Machine-learning estimates, not calculations

ordered crystalline InGaZnO<sub>4</sub>, migration of the Ar interstitial, neutral; surrogate HSE06; migration barrier: 0.85 eV
4H-SiC, Mg-Ni pair (Mg<sub>Si</sub>–Ni<sub>i</sub>); ML-HSE06; E<sub>bind</sub> ((Mg<sub>Si</sub>–Ni<sub>i</sub>)<sup>+</sup> from Mg<sub>Si</sub><sup>0</sup> + Ni<sub>i</sub><sup>+</sup>, isolated defects minus complex): 1.54 eV
rhombohedral YOF, migration of the N interstitial, -1 charge state; ML-estimated r²SCAN; migration barrier: 1.48 eV
theta-Al<sub>2</sub>O<sub>3</sub>, Ga-Sn pair (Ga<sub>O</sub>–Sn<sub>Al</sub>); ML-estimated HSE06; E<sub>bind</sub> ((Ga<sub>O</sub>–Sn<sub>Al</sub>)<sup>+</sup> from Ga<sub>O</sub><sup>0</sup> + Sn<sub>Al</sub><sup>+</sup>, isolated defects minus complex): 0.91 eV
ferroelectric orthorhombic HfO<sub>2</sub>, P-Sc pair (P<sub>O</sub>–Sc<sub>Hf</sub>); ML-HSE06; E<sub>bind</sub> ((P<sub>O</sub>–Sc<sub>Hf</sub>)<sup>6+</sup> from P<sub>O</sub><sup>7+</sup> + Sc<sub>Hf</sub><sup>-</sup>, isolated defects minus complex): 2.01 eV
rhombohedral perovskite LaAlO<sub>3</sub>, Ca-Fe pair (Ca<sub>La</sub>–Fe<sub>i</sub>); ML-HSE06 (remark: shallow levels aren't counted); (+/0) defect level below the bottom of the conduction band: 2.89 eV
wurtzite GaN (P6<sub>3</sub>mc), Nb-O pair (Nb<sub>Ga</sub>–O<sub>N</sub>); ML-estimated HSE06; E<sub>bind</sub> ((Nb<sub>Ga</sub>–O<sub>N</sub>)<sup>2+</sup> from Nb<sub>Ga</sub><sup>+</sup> + O<sub>N</sub><sup>+</sup>, isolated defects minus complex): -0.46 eV
C (Fd-3m), Mg-Na pair (Mg<sub>C</sub>–Na<sub>i</sub>); ML-estimated HSE06 (remark: shallow levels aren't counted); (+/0) defect level below the bottom of the conduction band: 3.82 eV